- triclinic RuCaF6 [No. 2], temp. 300 K: ML-DFT (r2SCAN) frequency below which heat is carried (90%) 271 cm-1
- orthorhombic BiIn2Pr4 [No. 63]: ML-DFT (r2SCAN) states at the Fermi level 0.671 per eV per atom